A fitted model's guesses for materials that may not exist (not simulated directly)

Zn2Ge2As3P (C2, monoclinic), Al substitutional on Ge by ML-r²SCAN with HSE06 band edges (remark: further charges may be stable) → charge-state transition level (0/1-) referenced to the VBM 0.01 eV